Machine-learning estimates, not calculations

cubic LaCd(100) covered by hexagonal TiB2(10-12) | estimated r2SCAN+rVV10 | work of separation per unit area 3 J/m^2
TiSi2-type RuAl2(111) covered by tetragonal TiAl3(101) | estimated r2SCAN+rVV10 (remark: this method failed a lab check: work of separation) | work of separation per unit area 3.3 J/m^2
cubic AlAs(100) covered by cubic BaNbO3(100) | estimated r2SCAN+rVV10 (remark: this method failed a lab check: work of separation) | work of separation per unit area 1.9 J/m^2
bcc K(100) covered by cubic LaNi2(100) | estimated r2SCAN+rVV10 | work of separation per unit area 0.7 J/m^2